Estimates for ideal, clean interfaces

film of orthorhombic CrB(010) on cubic LuPd(100) by ML-r2SCAN+rVV10 → work of separation 3.97 J m⁻²
film of CrB-type NiB(110) on L21 Co2FeAl(100) by ML-r2SCAN+rVV10 → work of separation 4.2 J m⁻²
P-421c Pd4Se(110) on Fm-3m ThN(100) by ML-r2SCAN+rVV10 → work of separation 3.6 J m⁻²
P-421c Pd4S(001) on Pm-3m TmMg(100) by ML-r2SCAN+rVV10 → work of separation 4.68 J m⁻²
RuAl(110) deposited on Ta2O5(110) by ML-r2SCAN+rVV10 (remark: this method failed a lab check: a work of adhesion's change between two substrates) → work of separation 1.35 J m⁻²
Fm-3m ThSe(100) on P63/mmc Ti(0001) by ML-r2SCAN+rVV10 → work of separation 2.32 J m⁻²
film of cubic TiC(100) on CsCl-type SmRh(110) by ML-r2SCAN+rVV10 → work of separation 2.54 J m⁻²
film of cubic CoSi(100) on tetragonal ZrSiSe(001) by ML-r2SCAN+rVV10 → work of separation 0.76 J m⁻²
film of monoclinic ZrS3(001) on cubic ScPtSb(110) by ML-r2SCAN+rVV10 → work of separation 0.89 J m⁻²
F-43m ZnTe(110) on Pna21 ZnCl2(010) by ML-r2SCAN+rVV10 → work of separation 0.5 J m⁻²
film of emplectite BiCuS2(001) on monoclinic BiS2(10-1) by ML-r2SCAN+rVV10 → work of separation 0.6 J m⁻²
film of rhombohedral PtTe(0001) on tetragonal Cs2HgO2(101) by ML-r2SCAN+rVV10 (remark: this method failed a lab check: work of separation) → work of separation 0.29 J m⁻²
Al(111) deposited on Mo-terminated Mo3Si(001) by ML-r2SCAN+rVV10 (remark: this method has passed no lab check, and failed one on pairs that react) → work of separation 3.39 J m⁻²
I4/mmm WSi2(110) on Pm-3m LaPd3(111) by ML-r2SCAN+rVV10 → work of separation 2.79 J m⁻²
film of hexagonal ZrNi3(10-10) on columbite CaNb2O6(010) by ML-r2SCAN+rVV10 (remark: this method failed a lab check: work of separation) → work of separation 1.62 J m⁻²
film of rhombohedral Ba3As2O8(01-12) on tetragonal AlGaAs2(112) [zincblende (110)] by ML-r2SCAN+rVV10 → work of separation 1.12 J m⁻²
film of cubic MgS(100) on cubic MgRh2O4(100) by ML-r2SCAN+rVV10 → work of separation 1.52 J m⁻²
film of fcc Pd(100) on orthorhombic V2B3(010) by ML-r2SCAN+rVV10 → work of separation 4.79 J m⁻²
film of rock-salt NiO(100) on rhombohedral CuGaO2(01-12) by ML-r2SCAN+rVV10 → work of separation 1.85 J m⁻²
Sr(111) on KBr(001) (rock salt structure) by ML-r2SCAN+rVV10 (remark: this method failed a lab check: a work of adhesion's change between two substrates) → work of separation 0.22 J m⁻²
film of fcc Pd(111) on rhombohedral Bi2GeTe4(0001) by ML-r2SCAN+rVV10 (remark: this method failed a lab check: work of separation) → work of separation 1.63 J m⁻²
film of tetragonal Mn3Ga(001) on rhombohedral NaInS2(10-14) by ML-r2SCAN+rVV10 (remark: this method failed a lab check: work of separation) → work of separation 1.85 J m⁻²
film of tetragonal CoPt(001) on AlB2-type YSi2(10-11) by ML-r2SCAN+rVV10 → work of separation 3.9 J m⁻²
film of NaCl-type ThSe(100) on tetragonal CuAl2(110) by ML-r2SCAN+rVV10 → work of separation 1.82 J m⁻²